Estimates for ideal, clean interfaces

Fm-3m K2Se(111) on Fm-3m ZrO2(111); surrogate r2SCAN+rVV10; interfacial work of separation: 0.3 J m-2
L12 ThRh3 (100) on top of orthorhombic CaSc2O4 (100); surrogate r2SCAN+rVV10 (remark: this method failed a lab check: work of separation); interfacial work of separation: 1.24 J m-2
perovskite CaSnO3 (100) on top of antiperovskite Na3OCl (110); surrogate r2SCAN+rVV10; interfacial work of separation: 1.18 J m-2
hexagonal TiSe (10-10) on top of cubic CdTe (110); surrogate r2SCAN+rVV10 (remark: this method failed a lab check: work of separation); interfacial work of separation: 0.75 J m-2
Cmcm Ta3N5(001) on Fd-3m MgSc2S4(110); surrogate r2SCAN+rVV10; interfacial work of separation: 1.05 J m-2
tetragonal MnGa (001) on top of tetragonal CdSiAs2 (110); surrogate r2SCAN+rVV10 (remark: this method failed a lab check: work of separation); interfacial work of separation: 2.41 J m-2
Im-3m Cr(111) on P4/mmm TaRu(111); surrogate r2SCAN+rVV10; interfacial work of separation: 4.4 J m-2
cubic YbHg (111) on top of tetragonal Pd4Se (100); surrogate r2SCAN+rVV10; interfacial work of separation: 3.25 J m-2
Pt (001) coating on MoSi2 (110); surrogate r2SCAN+rVV10 (remark: this method has passed no lab check, and failed one on pairs that react); interfacial work of separation: 4.71 J m-2
cubic LuMg (100) on top of orthorhombic CuSbS2 (001); surrogate r2SCAN+rVV10 (remark: this method failed a lab check: work of separation); interfacial work of separation: 4.31 J m-2
Fm-3m ZrN(100) on I4/mcm Mo5Ge3(110); surrogate r2SCAN+rVV10; interfacial work of separation: 2.38 J m-2
Fd-3m LuIr2(111) on P-3m1 PdTe2(0001); surrogate r2SCAN+rVV10; interfacial work of separation: 2.51 J m-2
cubic LuMg (110) on top of monoclinic Ir4Si5 (001); surrogate r2SCAN+rVV10; interfacial work of separation: 3.55 J m-2
tetragonal Y2BiO2 (101) on top of orthorhombic PdGe (011); surrogate r2SCAN+rVV10; interfacial work of separation: 1.23 J m-2
Ba (110) coating on YB-terminated YB2 (11−21); surrogate r2SCAN+rVV10 (remark: this method has passed no lab check, and failed one on pairs that react); interfacial work of separation: 1.72 J m-2
rhombohedral Bi (0001) on top of hexagonal Re (0001); surrogate r2SCAN+rVV10; interfacial work of separation: 1.49 J m-2
Pm-3m MgPd(100) on Fm-3m BaF2(111); surrogate r2SCAN+rVV10 (remark: this method failed a lab check: work of separation); interfacial work of separation: 0.64 J m-2
cubic ScPt3 (111) on top of hexagonal Hf2S (0001); surrogate r2SCAN+rVV10; interfacial work of separation: 4.78 J m-2
α-V2C (010) on top of fcc Ag (100); surrogate r2SCAN+rVV10; interfacial work of separation: 2.4 J m-2
orthorhombic Nb3B4 (001) on top of monoclinic TaON (11-1); surrogate r2SCAN+rVV10 (remark: this method failed a lab check: work of separation); interfacial work of separation: 3.15 J m-2
CsCl-type SmRh (110) on top of tetragonal NbAs (103); surrogate r2SCAN+rVV10; interfacial work of separation: 2.48 J m-2
Pnma ZrPtGe(100) on Cmc21 Cs2S3(010); surrogate r2SCAN+rVV10 (remark: this method failed a lab check: work of separation); interfacial work of separation: 2.74 J m-2
hexagonal Nb5N6 (0001) on top of tetragonal TiAl (001); surrogate r2SCAN+rVV10; interfacial work of separation: 2.09 J m-2
tetragonal ZrAl3 (001) on top of monoclinic Ga2Se3 (010); surrogate r2SCAN+rVV10 (remark: this method failed a lab check: work of separation); interfacial work of separation: 1.15 J m-2
fcc Pd (100) on top of cubic CdS (100); surrogate r2SCAN+rVV10 (remark: this method failed a lab check: work of separation); interfacial work of separation: 2.42 J m-2
CaCu5-type ThIr5 (0001) on top of perovskite Ti3AlC (111); surrogate r2SCAN+rVV10; interfacial work of separation: 6.58 J m-2
I-4 ZnIn2Se4(001) on Pa-3 RuS2(100); surrogate r2SCAN+rVV10; interfacial work of separation: 1.17 J m-2
α-AlAsO4 (01-12) on top of rhombohedral AlF3 (10-14); surrogate r2SCAN+rVV10; interfacial work of separation: 1.29 J m-2
Pbam Y4C5(110) on P63/mmc Nb2AlC(0001); surrogate r2SCAN+rVV10; interfacial work of separation: 3.13 J m-2
rhombohedral B13C2 (0001) on top of orthorhombic OsP2 (010); surrogate r2SCAN+rVV10 (remark: this method failed a lab check: work of separation); interfacial work of separation: 4.46 J m-2
hexagonal MoTe2 (0001) on top of half-Heusler LiZnN (110); surrogate r2SCAN+rVV10; interfacial work of separation: 0.42 J m-2
cubic VN (100) on top of monoclinic ScTaO4 (110); surrogate r2SCAN+rVV10 (remark: this method failed a lab check: work of separation); interfacial work of separation: 1.31 J m-2